A fitted model's guesses for materials that may not exist

compound	space group	theory	valence-band spin-splitting constant [eV Å]
NaSn2LaCl8	P2/m	ML-r2SCAN with spin–orbit coupling	0.0000